This document contains no calculations or measurements, only machine-learned estimates of what each named method would give. Some random noise has been added.

Property: energy of segregation (dopant at the optimal interface site minus dopant in the semiconductor); system: the Mo_i defect at the interface that SiGe(110) forms with PtSi (remark: an idealized interface); estimated r2SCAN value: -1.7 eV.
Within the estimated r2SCAN approximation, the best-site segregation energy for RhSi on Si(110) with the Mg-on-Si substitution at the interface (remark: an idealized interface) takes the value -2.7 eV.
When Hf at an interstitial site at the buried interface of Zr2Si-covered SiGe(110) (remark: an idealized interface) is treated with estimated r2SCAN, the segregation energy is -2.1 eV.
Turning to interstitial Zr at the interface that Si(111) forms with HfH2 (remark: an idealized interface), the estimated r2SCAN interfacial dopant segregation energy amounts to about -2.5 eV.
For a single Zn interstitial at the interface that Si(001) forms with Na (remark: an idealized interface), the solute segregation energy (energy with the dopant at its preferred interface site less that with it in the semiconductor) expected from estimated r2SCAN is -1.6 eV.
Note that the estimated r2SCAN solute segregation energy (energy with the dopant at its preferred interface site less that with it in the semiconductor) for the S_Si substitutional defect at the junction of Ni3Si and SiGe(001) (remark: an idealized interface) is -2.3 eV.
Estimated r2SCAN interface segregation energy (lowest-energy interface site minus semiconductor bulk site) for an extra Li atom between lattice sites where Ni3Ge meets Ge(111) (remark: an idealized interface): -1.1 eV.
For reference, the estimated r2SCAN segregation energy per atom (most stable interface position minus a position inside the semiconductor) for an extra Pd atom between lattice sites at the interface of Li on SiGe(001) (remark: an idealized interface) is -1.8 eV.
Q: What is the estimated r2SCAN interface segregation energy (referenced to the dopant inside the semiconductor, negative if the best interface site attracts it) for Cu at an interstitial site placed at the ZrSi-on-Ge(110) interface (remark: an idealized interface)? A: -1.82 eV.
Density functional theory with estimated r2SCAN puts the dopant segregation energy for Bi occupying one Si site at the interface that SiGe(001) forms with amorphous Hf0.9Si0.1O1.45N0.36 (remark: an idealized interface; a learned potential made the glass) at -0.9 eV.
If you need the segregation energy (dopant energy at the best interface site minus that inside the semiconductor) for the Eu (bcc)/Si(001) heterointerface hosting Cl at an interstitial site (remark: an idealized interface), estimated r2SCAN gives -7.1 eV.
If estimated r2SCAN is used for the NiGa/SiGe(001) interface with one Ru atom in an interstitial position (remark: an idealized interface), the resulting best-site segregation energy is -2.5 eV.
Modelling B occupying one Si site at the SiGe(001) face beneath a layer of RhSi (remark: an idealized interface) with estimated r2SCAN, one finds that the segregation energy (minimum dopant energy over interface sites minus its energy within the semiconductor) is about -0.8 eV.
[estimated r2SCAN] The dopant segregation energy (positive if the dopant prefers the semiconductor interior to every interface site) for the ScIr2/SiGe(110) interface with the Mo interstitial (remark: an idealized interface) is -1.5 eV.
The interfacial dopant segregation energy for the In_Si substitutional defect at the boundary between Si(110) and a film of V (remark: an idealized interface), according to estimated r2SCAN, is -1.48 eV.
Within estimated r2SCAN, the energy of segregation (dopant at the optimal interface site minus dopant in the semiconductor) for a single Hf interstitial at the V3Sn/Si(110) interface (remark: an idealized interface) comes to -2.89 eV.
The estimated r2SCAN value of the energy of segregation (dopant at the optimal interface site minus dopant in the semiconductor) for the H interstitial at the Zr5Ge3 (Mn5Si3 type)/Si(001) interface (remark: an idealized interface) is -1.2 eV.
